ML-r2SCAN predicts that a-Al₂O₃ with a crystalline Ta₃Be metal gate, with 2 interfacial O atoms per nm² (remark: a learned potential made the glass; this method failed a lab check) has an effective work function of 3.9 eV. ML-r2SCAN predicts that a-Al₂O₃ with an OsRu metal gate (remark: a learned potential made the glass; this method failed a lab check) has an effective work function of 4.6 eV. ML-r2SCAN gives a-HfO₂ with a crystalline Ni₃Tc metal gate (remark: a learned potential made the glass; this method failed a lab check) an effective work function of 4.5 eV. ML-r2SCAN predicts that a-Al₂O₃ with a SrZn metal gate (remark: a learned potential made the glass; this method failed a lab check) has an effective work function of 3.3 eV.